Estimates for ideal, clean interfaces

Mg2SiO4(010)/Rb2Se(110) interface by ML-predicted r2SCAN+rVV10 => work of interfacial separation 0.9 J/m²
Fd-3m LiGa(100) on I-4 Ni3P(100) by ML-predicted r2SCAN+rVV10 => work of interfacial separation 2.9 J/m²
tetragonal YSi2(001)/Ba2ZnN2(001) interface by ML-predicted r2SCAN+rVV10 (remark: this method failed a lab check: work of separation) => work of interfacial separation 1.1 J/m²
TiC(100)/GeSb2Te4(0001) interface by ML-predicted r2SCAN+rVV10 (remark: this method failed a lab check: work of separation) => work of interfacial separation 0.4 J/m²